tetragonal NaZnAsS4 (space group I-4, #82)
functional: ML-r²SCAN shifted to the HSE06 gap
Abbe number: 14.3

monoclinic ZrMo2O8 (space group C2/m, #12)
functional: ML-r²SCAN shifted to the HSE06 gap
Abbe number: 24.2

monoclinic RbTi2(PO3F)2(PO4)F2 (space group P2/c, #13)
functional: ML-r²SCAN shifted to the HSE06 gap
Abbe number: 29.3

monoclinic Rb3CrBr6 (space group P21, #4)
functional: ML-r²SCAN+U shifted to the HSE06 gap
Abbe number: 17.1

monoclinic LiAlO2 (space group P2/c, #13)
functional: ML-r²SCAN+U shifted to the HSE06 gap
Abbe number: 77

monoclinic CsK5I6 (space group C2/m, #12)
functional: ML-r²SCAN+rVV10 shifted to the HSE06 gap
Abbe number: 28.2

monoclinic BaCaCrGaCu2F14 (space group C2, #5)
functional: ML-r²SCAN+U shifted to the HSE06 gap
Abbe number: 60.9

monoclinic Rb3AlO3 (space group C2/m, #12)
functional: ML-r²SCAN shifted to the HSE06 gap
Abbe number: 40.8

NaYbSiO4 (space group Pnma)
functional: ML-r²SCAN shifted to the HSE06 gap
Abbe number: 71

Na2ZnOF2 (space group Cmc21)
functional: ML-r²SCAN shifted to the HSE06 gap
Abbe number: 36.4

trigonal KMnZn2(BO3)2F (space group P-31c, #163)
functional: ML-r²SCAN shifted to the HSE06 gap
Abbe number: 53.1

cubic Ca3Mg2Sn2H6Ru2 (space group P23, #195)
functional: ML-r²SCAN shifted to the HSE06 gap
Abbe number: 6.5

monoclinic KScF4 (space group C2/c, #15)
functional: ML-r²SCAN shifted to the HSE06 gap
Abbe number: 86

monoclinic Cs2W5O16 (space group C2/c, #15)
functional: ML-r²SCAN shifted to the HSE06 gap
Abbe number: 22.3

K3TeO3F3 (space group R3)
functional: ML-r²SCAN shifted to the HSE06 gap
Abbe number: 50.5

orthorhombic BaVOF4 (space group Pca21, #29)
functional: ML-r²SCAN+U shifted to the HSE06 gap
Abbe number: 34.7